| Compound | Space group | Functional | Lowest unscreened intraband plasma energy over electric-field directions [eV] |
|---|---|---|---|
| Y2FeCo8Ni5 | P21/m | ML-DFT (r2SCAN) | 3.37 |
| monoclinic Y3Pd3Ga | C2/m | ML-DFT (r2SCAN) | 2.06 |
| Er2FeAl8 | P4/mmm | ML-DFT (r2SCAN) | 2.73 |
| Nb3Al8W | P3m1 | ML-DFT (r2SCAN) | 2.70 |
| orthorhombic YTiNi | Pnma | ML-DFT (r2SCAN) | 1.92 |
| Sr2Mg3Ag | R-3m | ML-DFT (r2SCAN) | 4.31 |
| FeRhAl2 | P4/mmm | ML-DFT (r2SCAN) | 3.17 |
| orthorhombic CaMg3ZnHg | Immm | ML-DFT (r2SCAN) | 4.20 |
| orthorhombic Y2La3MgSb4 | Pmn21 | ML-r2SCAN+rVV10 | 1.47 |
| hexagonal Hf4CuAlN2 | P-6m2 | ML-DFT (r2SCAN) | 2.27 |
| trigonal YSrCu2Si2 | P-3m1 | ML-DFT (r2SCAN) | 1.09 |
| tetragonal Ni5Ag2As | I4/mmm | ML-DFT (r2SCAN) | 3.37 |